formula & space group & theory & result \\
\hline
sodium scandium diphosphate & P2₁, monoclinic & ML-r²SCAN & normal-incidence reflectivity from ε∞ 0.0553 \\
SrNb2O6 & Pbcn & ML-HSE06 & predicted minimum direct band gap 5.48 eV \\
SrPd₂In₂ & I4/mmm, tetragonal & ML-r²SCAN & shear sound velocity 1.49 km s⁻¹ \\
ScFeCS & P6₃mc, hexagonal & ML-r²SCAN & Pugh ratio (K/G) 1.65 \\
Ba₂Al₁₀Ga₁₂Cu₁₅ & P4̄m2, tetragonal & ML-r²SCAN & electronic density of states at the Fermi level N(EF) 0.288 per eV per atom \\
AlNb2Rh & P4mm & ML-r²SCAN & imaginary part of the interband dielectric function at 5 eV 11.6 \\
PtTi₂Bi₂Se₂ & C2/m, monoclinic & ML-r²SCAN+rVV10 & absorptive part ε2 of the complex permittivity for 633 nm light 17.8 \\
La₂Sb₄PdPt₂Au & P4̄m2, tetragonal & ML-r²SCAN & stiffness coefficient c33 145 GPa \\
Ni₁₂SnGe₃ & P4/mmm, tetragonal & ML-r²SCAN & cell volume per atom 11.3 A^3/atom \\
ScNi12 & I4/mmm & ML-r²SCAN & Debye temperature from the mean phonon frequency 386 K \\
Y₃Ga₂Ni₄Ag₄Au₂ & C2/m, monoclinic & ML-r²SCAN & reflectance at 550 nm 57.9 % \\
Ba₄CuPd₂PtN₂ & P4/mmm, tetragonal & ML-r²SCAN & interband ε2 averaged over 800–2500 nm 6.8 \\
CaSbRh2 & P4/mmm & ML-r²SCAN+rVV10 & DOS at EF with SOC 0.521 per eV per atom \\
BaCaTiO(AsO₄)₂(102̄) surface & P2₁/c, monoclinic & ML-r²SCAN+U & isotropic surface stress f (tensile positive) 0.69 N/m \\
Zn(C2NF3)2(BF6)2 & Pnma & ML-r²SCAN+rVV10 shifted to the HSE06 gap & optical birefringence (λ → ∞) 0.032 \\
Ca8AuZn5 & I-4 & ML-r²SCAN+rVV10 & atomisation energy per atom including spin-orbit effects 2.38 eV/atom \\
Sr₃IrN₃ & P6₃/m, hexagonal & ML-r²SCAN & Weiss constant θ 33 K \\
RbTi₃N₄ & P2₁/m, monoclinic & ML-r²SCAN & density ρ 4.54 g/cm^3 \\
TiCoSiBi₈Pt₇ & P6₃mc, hexagonal & ML-r²SCAN & largest sphere-integrated spin magnetic moment 1.45 Bohr magnetons \\
La₂MgCrO₆ & C2/m, monoclinic & ML-r²SCAN+U & predicted aV (lowest direct gap) 0.22 eV \\
Fe3RuO & P-4m2 & ML-r²SCAN & saturation magnetization 1.702 T \\
HfIr₂B₂ & Fddd, orthorhombic & ML-r²SCAN & stiffness coefficient c12 200 GPa \\
CaScGe2 & P-3m1 & ML-r²SCAN & plasma frequency along the direction where it is lowest 1.86 eV \\
Ca3Al3Ge2 & Cmcm & ML-r²SCAN & cohesive energy per atom 3.58 eV/atom \\